According to ML-r²SCAN, GaMoO4F (space group C2/c) (at a temperature of 300 K) has a lattice contribution to the thermal conductivity with 100 nm grains of 3.20 W/mK.
At the ML-r²SCAN level, sodium rhenium silver oxide (NaRe2AgO8) (space group Cc) (at a temperature of 300 K) shows a lattice contribution to the thermal conductivity with 100 nm grains of 0.60 W/mK.
According to ML-r²SCAN, AlZn16GaB11I2N23 (space group P-1) (at 300 K) has a lattice contribution to the thermal conductivity with 100 nm grains of 4.4 W/mK.
According to ML-r²SCAN+rVV10, FeBa2SbTe5 (space group Pnma) (at a temperature of 300 K) has a lattice contribution to the thermal conductivity with 100 nm grains of 0.57 W/mK.
According to ML-r²SCAN+U, chromium cobalt oxide (CrCo3O5) (space group Cmcm) (at a temperature of 300 K) has a lattice contribution to the thermal conductivity with 100 nm grains of 10.0 W/mK.
According to ML-r²SCAN+rVV10, SrLaAgTe2S (space group Cmcm) (at 300 K) has a lattice contribution to the thermal conductivity with 100 nm grains of 1.15 W/mK.
At the ML-r²SCAN+rVV10 level, HfF4 (hafnium tetrafluoride) (space group P2/c) (at a temperature of 300 K) shows a lattice contribution to the thermal conductivity with 100 nm grains of 3.26 W/mK.
According to ML-r²SCAN+U, Ni2RhSbO6 (space group R3) (at a temperature of 300 K) has a lattice contribution to the thermal conductivity with 100 nm grains of 10.1 W/mK.
According to ML-r²SCAN+U, lanthanum cobalt hafnium oxide (La2CoHfO6) (space group P2_1/c) (at a temperature of 300 K) has a lattice contribution to the thermal conductivity with 100 nm grains of 2.56 W/mK.
At the ML-r²SCAN level, lead scandium hafnium oxide (PbSc4Hf2O12) (space group P1) (at a temperature of 300 K) shows a lattice contribution to the thermal conductivity with 100 nm grains of 2.97 W/mK.
At the ML-r²SCAN level, ordered Sr0.2Ca0.8Se (space group C2/m) (at a temperature of 300 K) shows a lattice contribution to the thermal conductivity with 100 nm grains of 5.1 W/mK.
According to ML-r²SCAN, La2Ca2SbAsO2 (space group P4mm) (at 300 K) has a lattice contribution to the thermal conductivity with 100 nm grains of 2.83 W/mK.
According to ML-r²SCAN, Ca7MgSn3Te32Pb21 (space group I4_1/acd) (at a temperature of 300 K) has a lattice contribution to the thermal conductivity with 100 nm grains of 0.49 W/mK.
At the ML-r²SCAN+U level, strontium zinc technetium oxide (Sr4ZnTc2O12) (space group R-3m) (at a temperature of 300 K) shows a lattice contribution to the thermal conductivity with 100 nm grains of 1.59 W/mK.
According to ML-r²SCAN+rVV10, FrMgSb (space group P4/nmm) (at 300 K) has a lattice contribution to the thermal conductivity with 100 nm grains of 1.57 W/mK.
According to ML-r²SCAN, CdNa2GeS4 (space group Pmn2_1) (at a temperature of 300 K) has a lattice contribution to the thermal conductivity with 100 nm grains of 1.22 W/mK.
According to ML-r²SCAN, yttrium molybdenum nitride (YMoN3) (space group P2_1/m) (at a temperature of 300 K) has a lattice contribution to the thermal conductivity with 100 nm grains of 6.7 W/mK.
At the ML-r²SCAN level, ordered Th2Sb2Se0.5S0.5 (space group Aem2) (at a temperature of 300 K) shows a lattice contribution to the thermal conductivity with 100 nm grains of 2.57 W/mK.
According to ML-r²SCAN, lanthanum magnesium indium oxide (LaMg2InO6) (space group R3) (at a temperature of 300 K) has a lattice contribution to the thermal conductivity with 100 nm grains of 2.72 W/mK.
At the ML-r²SCAN level, cadmium hydride (CdH2) (space group P4_2/mnm) (at a temperature of 300 K) shows a lattice contribution to the thermal conductivity with 100 nm grains of 4.9 W/mK.
At the ML-r²SCAN+U level, WAuOF4 (space group P-1) (at a temperature of 300 K) shows a lattice contribution to the thermal conductivity with 100 nm grains of 1.74 W/mK.
According to ML-r²SCAN, scandium niobium oxide (Sc11Nb3O24) (space group P1) (at a temperature of 300 K) has a lattice contribution to the thermal conductivity with 100 nm grains of 2.54 W/mK.
According to ML-r²SCAN, ordered In0.25Ga0.75N (space group Cm) (at a temperature of 300 K) has a lattice contribution to the thermal conductivity with 100 nm grains of 26.8 W/mK.
According to ML-r²SCAN, BaTiF6 (barium hexafluorotitanate) (space group R3) (at a temperature of 300 K) has a lattice contribution to the thermal conductivity with 100 nm grains of 0.93 W/mK.